Surrogate-model predictions

Within ML-r2SCAN+rVV10, Fm-3m TbN(100) on Fm-3m CaS(100) is found to have a work of separation W$_{sep}$ of 0.6 J/m2.
P4$_{1}$32 Ta$_{3}$Al$_{2}$C (110) on a Pm$\bar{3}$n Mo$_{3}$Ge (110) substrate was studied in ML-r2SCAN+rVV10, where its work of separation W$_{sep}$ equals 5.36 J/m2.
P21/c Pd7Se2(100) on P-31m Ta2N(10-10) was studied in ML-r2SCAN+rVV10, where its work of separation W$_{sep}$ equals 3.93 J/m2.
P$\bar{6}$m2 WN (10$\bar{1}$2) on a F$\bar{4}$3m InAs (110) substrate was studied in ML-r2SCAN+rVV10 (remark: this method failed a lab check: work of separation), where its work of separation W$_{sep}$ equals 2.27 J/m2.
Within ML-r2SCAN+rVV10, Pm$\bar{3}$m ZrRh$_{3}$ (100) on a Pm$\bar{3}$m ZrRu (110) substrate is found to have a work of separation W$_{sep}$ of 4.59 J/m2.
Within ML-r2SCAN+rVV10, Pmmn CuTe (001) on a P6$_{3}$/mmc Mg (0001) substrate is found to have a work of separation W$_{sep}$ of 0.61 J/m2.
Within ML-r2SCAN+rVV10, Cmcm Zr3AlN(021) on Pbca PdSe2(001) (remark: this method failed a lab check: work of separation) is found to have a work of separation W$_{sep}$ of 2.75 J/m2.
Within ML-r2SCAN+rVV10, P4/mmm MnPt (110) on a Pm$\bar{3}$m Ni$_{3}$Ge (110) substrate is found to have a work of separation W$_{sep}$ of 3.93 J/m2.
Cmcm VB(010) on Fm-3m CaS(100) was studied in ML-r2SCAN+rVV10 (remark: this method failed a lab check: work of separation), where its work of separation W$_{sep}$ equals 1.18 J/m2.
Within ML-r2SCAN+rVV10, C2/c YNbO$_{4}$ (010) on a Fddd Ag$_{2}$SO$_{4}$ (111) substrate is found to have a work of separation W$_{sep}$ of 0.63 J/m2.
Within ML-r2SCAN+rVV10, Pmn2$_{1}$ Ag$_{3}$PS$_{4}$ (010) on a Fm$\bar{3}$m Cs$_{2}$SnCl$_{6}$ (111) substrate is found to have a work of separation W$_{sep}$ of 0.27 J/m2.
I-43d Y2C3(100) on Im-3m Ta(100) was studied in ML-r2SCAN+rVV10, where its work of separation W$_{sep}$ equals 2.96 J/m2.
P6/mmm LaCu$_{2}$ (10$\bar{1}$1) on a Pm$\bar{3}$m LaMg (100) substrate was studied in ML-r2SCAN+rVV10, where its work of separation W$_{sep}$ equals 1.83 J/m2.
Im$\bar{3}$m W (110) on a C2/c CaAl$_{4}$O$_{7}$ (100) substrate was studied in ML-r2SCAN+rVV10 (remark: this method failed a lab check: work of separation), where its work of separation W$_{sep}$ equals 1.33 J/m2.
I4/mmm TiGa3(001) on Pm-3m TaIr3(100) was studied in ML-r2SCAN+rVV10, where its work of separation W$_{sep}$ equals 6.03 J/m2.
Within ML-r2SCAN+rVV10, R$\bar{3}$m RbLuSe$_{2}$ (0001) on a F$\bar{4}$3m InP (111)A substrate is found to have a work of separation W$_{sep}$ of 0.32 J/m2.